Q: What does ML-HSE06 hybrid DFT give for Ba2TiN(AsN4)2 in P21/c?
A: The predicted energy band gap is 2.2 eV.

Task: estimate the ML-HSE06 hybrid DFT result for Rb5Sr3WSb3O16 in P1.
Answer: predicted energy band gap 4.4 eV

Task: estimate the ML-HSE06 hybrid DFT result for BaRaSr2Zn2O6 in Amm2.
Answer: predicted energy band gap 3.5 eV

Task: estimate the ML-HSE06 hybrid DFT result for CsMgPS4 in P21/m.
Answer: predicted energy band gap 3.7 eV

Q: What does ML-HSE06 hybrid DFT give for NiMn2Se5 in Cmcm?
A: The predicted energy band gap is 0.0 eV.

Task: estimate the ML-HSE06 hybrid DFT result for BaCaPCl in Amm2.
Answer: predicted energy band gap 1.9 eV

Q: What does ML-HSE06 hybrid DFT give for Mg3In2Te6 in R3?
A: The predicted energy band gap is 2.0 eV.

Task: estimate the ML-HSE06 hybrid DFT result for LiTeI4 in P21/c.
Answer: predicted energy band gap 1.4 eV

Q: What does ML-HSE06 hybrid DFT give for Mn2BiSbTe2 in Pmmm?
A: The predicted energy band gap is 0.0 eV.

Q: What does ML-HSE06 hybrid DFT give for CsNbS3 in Cmc21?
A: The predicted energy band gap is 1.3 eV.

Q: What does ML-DD-RSH-CAM with spin-orbit coupling give for Cs3OsH7 in Fmm2?
A: The predicted energy band gap is 4.7 eV.

Task: estimate the ML-HSE06 hybrid DFT result for BaZrI6 in C2/c.
Answer: predicted energy band gap 2.5 eV